Estimates for ideal, clean interfaces

At the ML-r2SCAN+rVV10 level, P63/mmc Ti2GaC(0001) on Fddd RuAl2(001) (remark: this method failed a lab check: work of separation) shows an interfacial work of separation of 4.31 J/m^2.
According to ML-r2SCAN+rVV10, HoMg(100) [Pm-3m]/TaAs2(20-1) [C2/m] has an interfacial work of separation of 3.11 J/m^2.
At the ML-r2SCAN+rVV10 level, WTe2(001) [Pmn2_1]/Ni2Si(001) [Pnma] shows an interfacial work of separation of 1.04 J/m^2.
According to ML-r2SCAN+rVV10, Cd(0001) [P6_3/mmc]/LuS(100) [Fm-3m] has an interfacial work of separation of 1.12 J/m^2.
According to ML-r2SCAN+rVV10, Cu2ZnGeTe4(001) [I-4]/MgO(100) [Fm-3m] has an interfacial work of separation of 0.61 J/m^2.
At the ML-r2SCAN+rVV10 level, RuS2(100) [Pa-3]/AgCuS(010) [Cmcm] shows an interfacial work of separation of 1.17 J/m^2.
At the ML-r2SCAN+rVV10 level, Ru(0001) [P6_3/mmc]/Sc5Ge3(0001) [P6_3/mcm] shows an interfacial work of separation of 3.45 J/m^2.
At the ML-r2SCAN+rVV10 level, Mo(110) [Im-3m]/PrHg(100) [Pm-3m] shows an interfacial work of separation of 3.15 J/m^2.
According to ML-r2SCAN+rVV10, Na(110) [Im-3m]/Lu2O3(110) [Ia-3] (remark: this method failed a lab check: work of separation) has an interfacial work of separation of 0.7 J/m^2.
At the ML-r2SCAN+rVV10 level, Ti3Al(0001) [P6_3/mmc]/TaN(11-20) [P-6m2] shows an interfacial work of separation of 4.74 J/m^2.
At the ML-r2SCAN+rVV10 level, InI(010) [Cmcm]/C(110) [Fd-3m] shows an interfacial work of separation of 0.92 J/m^2.
According to ML-r2SCAN+rVV10, Pd13Te3(100) [Fd-3m]/NdSb(100) [Fm-3m] has an interfacial work of separation of 2.25 J/m^2.
At the ML-r2SCAN+rVV10 level, V(110) on TiB(101) (remark: this method has passed no lab check, and failed one on pairs that react) shows an interfacial work of separation of 5.06 J/m^2.
At the ML-r2SCAN+rVV10 level, P63mc CuI(10-10) on I41/a SrMoO4(101) shows an interfacial work of separation of 0.22 J/m^2.
At the ML-r2SCAN+rVV10 level, C2/c BiO2(111) on I4/mmm Cs2HgO2(101) shows an interfacial work of separation of 0.49 J/m^2.
According to ML-r2SCAN+rVV10, Ta2Ni(110) [I4/mcm]/SrCO3(100) [Pnma] (remark: this method failed a lab check: work of separation) has an interfacial work of separation of 1.54 J/m^2.